Learned estimates of DFT results for possibly hypothetical materials (not simulated directly)

| Formula | Symmetry | Functional | Effective mass of a hole (m*h) [mₑ] |
|---|---|---|---|
| Mn2SBr2 | R3m | ML-r2SCAN+rVV10 | 1.65 |